Neither calculated nor measured, every value below is a machine-learned model's estimate of what the named method would find. Some random noise has been added.

For BeO with Ti at an interstitial site sitting right next to a vacancy left by a missing O atom (remark: all defects neutral), ML-predicted HSE06 gives the pair binding energy as 2.3 eV.
Note on one Ru atom in place of a host W atom and C substituting for S side by side in WS2 (P63/mmc): neutral-pair binding energy with ML-predicted HSE06 is 1.0 eV.
The ML-predicted HSE06 data give the pair binding strength (energy by which the neutral pair lies below its separate neutral constituents) for Te at a site normally held by O directly beside a single H interstitial in Y2O3 as 0.2 eV.
For Ga on the Al sublattice immediately neighbouring substitutional Cd on the Al site in zinc-blende AlAs, the ML-predicted HSE06 pairing energy (isolated neutral defects minus neutral pair, positive if bound) is 0.5 eV.
Property: defect-pair binding energy (all species neutral, positive for attraction); system: a single Al atom replacing Mo as a nearest neighbour of a single Sc adatom in monolayer MoS2; ML-predicted HSE06 value: about 2.59 eV.
Here the pairing energy (isolated neutral defects minus neutral pair, positive if bound) for the nearest-neighbour configuration of one C atom in place of a host Si atom and Cd substituting for Si in HfSiO4 is given by ML-predicted HSE06 as about 0.9 eV.
With ML-predicted HSE06, the neutral-pair binding energy (positive when the pair is more stable than its separate neutral parts) for C at a site normally held by Hf adjacent to the C-on-O substitution in Hf0.5Zr0.5O2 in hafnia's polar orthorhombic form, with Hf and Zr in alternate (001) planes is 1.92 eV.
Turning to cuprite Cu2O with Li at a site normally held by Cu sitting right next to Ni occupying one Cu site, the ML-predicted HSE06 binding energy (separated minus paired, all defects neutral) amounts to about 0.7 eV.
The value we adopt for the ML-predicted HSE06 defect-defect binding energy of the Cu interstitial and a vacant Zr site in adjacent positions in the HfZrO4 lattice (remark: all defects neutral) is about 7.4 eV.
Entry for the Co_i defect and Y at a site normally held by Sn in adjacent positions in the litharge-type SnO lattice: ML-predicted HSE06 neutral complex binding energy = about 0.16 eV.
The ML-predicted HSE06 number for the defect-defect binding energy of a single Al interstitial in the first coordination shell of interstitial Al in LaAlO3 (R-3c) (remark: all defects neutral) is -0.1 eV.
Turning to the nearest-neighbour pair of substitutional Au on the La site and Br on the O sublattice in LaAlO3 (R-3c), the ML-predicted HSE06 neutral-pair binding energy amounts to 5.3 eV.
Evaluating the binding energy (separated minus paired, all defects neutral) for litharge-type SnO containing a single Sb atom replacing O and the Hf interstitial as nearest neighbours with ML-predicted HSE06 gives 0.76 eV.
The short answer is that the ML-predicted HSE06 pair stabilization energy (energy saved by combining two neutral defects into a neutral complex) for ZrSiO4 (I41/amd) in which the O monovacancy has captured a single Al interstitial is about 1.76 eV.
